Surrogate-model predictions

estimated HSE06 gives substitutional Mg on the C site in the first coordination shell of an interstitial Co atom in C (Fd-3m) a binding energy (attraction positive) for Mg_C(-1) + Co_i(+1) → Mg_C–Co_i(0) of 3.24 eV. estimated HSE06 predicts that a vacancy of Si next to interstitial N in diamond cubic Si (Fd-3m) has a binding energy of the -1 complex of 2.76 eV. ML-estimated HSE06 gives one Ca atom in place of a host Al atom next to Ti on the Al sublattice in theta-Al2O3 a complex binding energy for total charge +2 of -0.08 eV. estimated HSE06 gives Hf on Ga's site next to Sn on Ga's site in wurtzite GaN an energy gain upon Hf_Ga(+1) + Sn_Ga(+1) → Hf_Ga–Sn_Ga(+2) of -0.45 eV. surrogate HSE06 gives one Zr atom in place of a host Hf atom next to one Ca atom in place of a host Hf atom in HfO2 (Pca21) a complex binding energy for total charge +1 of 0.26 eV. surrogate HSE06 gives Mg substituting for Si next to the O_Si substitutional defect in 4H-SiC a binding energy for all-neutral constituents of 2.77 eV. ML-HSE06 gives a complex of the Ge_Zr substitutional defect and the Si_Zr substitutional defect at nearest-neighbour separation in monoclinic ZrO2 (P21/c) a binding energy (positive if they attract) (Ge_Zr(-2) + Si_Zr(-2) → Ge_Zr–Si_Zr(-4)) of -0.24 eV. surrogate HSE06 gives Zn occupying one Si site in the first coordination shell of the P-on-Si substitution in alpha-quartz SiO2 an energy gain upon P_Si(+1) + Zn_Si(0) → P_Si–Zn_Si(+1) of 0.75 eV.